Learned estimates of DFT results for materials that may not exist

film of amorphous Y0.9Be0.1O1.45 on WSe2 monolayer | ML-r²SCAN with hybrid band edges (remark: a learned potential made the glass; this method failed a lab check) | conduction-edge offset (Y0.9Be0.1O1.45 minus WSe2): 2.80 eV
film of amorphous Ca0.6Ta0.4O1.6 on MoTe2 monolayer | ML-r²SCAN with hybrid band edges (remark: a learned potential made the glass; this method failed a lab check) | conduction-edge offset (Ca0.6Ta0.4O1.6 minus MoTe2): 2.51 eV